Approximate values: calculated results with some random noise added.

Approximate HSE06 binding energy for neutral defects (energy cost of separating the pair) for the Na_Zn–Al_Zn center in ZnO (zinc monoxide) (remark: a level of Na_Zn may be missing): about 3.1 eV.
When a vacancy of Hf next to a vacancy of O in HfZrO4 (Pc, an ordered alloy) (remark: the host may rearrange around v_Hf–v_O(0); v_Hf(0) can rearrange into a lower defect; the host may rearrange around v_Hf(0); v_Hf can rearrange into a lower defect) is treated with approximate HSE06, the binding energy for neutral defects (energy cost of separating the pair) is 6.7 eV.
Within approximate HSE06, the binding energy for neutral defects (energy cost of separating the pair) for Na on Cd's site next to a vacancy of Te in zinc-blende CdTe (F-43m) comes to about 1.15 eV.
Based on approximate HSE06, the binding energy for neutral defects (energy cost of separating the pair) for the v_Se–N_Se center in ZnSe (zinc monoselenide) is estimated at 1.89 eV.
The approximate HSE06 functional places the binding energy for neutral defects (energy cost of separating the pair) for the Te_As–In_Ga center in GaAs (gallium monoarsenide) at about 0.0 eV.
In approximate HSE06, the binding energy for neutral defects (energy cost of separating the pair) associated with Hf on Al's site next to interstitial H in θ-Al2O3 (C2/m) is 3.1 eV.
With approximate HSE06, the binding energy for neutral defects (energy cost of separating the pair) for the Sc_Al–Ga_Al center in AlN (aluminium nitride) is about -0.10 eV.
Approximate HSE06 binding energy for neutral defects (energy cost of separating the pair) for the Si_Al–Li_Al center in AlN (aluminium nitride): about 4.76 eV.
For reference, the approximate HSE06 binding energy for neutral defects (energy cost of separating the pair) for the Ga_i–Be_Ga center in β-gallium sesquioxide (C2/m) (remark: Be_Ga–Ga_i(+2) has rearranged away from the named sites) is 4.98 eV.
At the approximate HSE06 level, the binding energy for neutral defects (energy cost of separating the pair) for Ca on Al's site next to N on O's site in alpha-Al2O3 (R-3c) is 2.08 eV.
We consider the In_Hf–Al_Hf center in monoclinic hafnium(IV) oxide (P21/c) (remark: the host may rearrange around Al_Hf–In_Hf(0)), for which the approximate HSE06 binding energy for neutral defects (energy cost of separating the pair) is 1.5 eV.
For the Ti_Hf–F_O center in ordered Hf0.5Zr0.5O2 (Pc, ordered alloy structure), the binding energy for neutral defects (energy cost of separating the pair) expected from approximate HSE06 is 2.10 eV.
System: C on Al's site next to Ti on Al's site in alpha-Al2O3 (R-3c) (remark: C_Al–Ti_Al(0) has rearranged away from the named sites); functional: approximate HSE06; binding energy for neutral defects (energy cost of separating the pair): about 1.20 eV.
With exchange and correlation described by approximate HSE06, the binding energy for neutral defects (energy cost of separating the pair) for Mo on In's site next to interstitial O in bixbyite In2O3 (Ia-3) is 2.3 eV.
Approximate HSE06 predicts the binding energy for neutral defects (energy cost of separating the pair) for N on O's site next to W on In's site in InGaZnO4 (P2/m, an ordered alloy) to be 2.3 eV.
Going by approximate HSE06, the binding energy for neutral defects (energy cost of separating the pair) for Y on Hf's site next to interstitial Cu in monoclinic HfO2 (P21/c) should be 4.59 eV.
Evaluating the binding energy for neutral defects (energy cost of separating the pair) for the Sr_Hf–Al_Hf center in ordered Hf0.5Zr0.5O2 (Pc, ordered alloy structure) (remark: the host may rearrange around Al_Hf–Sr_Hf(0)) with approximate HSE06 gives 1.5 eV.
Approximate HSE06 | the Zr_Al–Ge_Al center in AlN (aluminium nitride) | binding energy for neutral defects (energy cost of separating the pair) | 1.70 eV
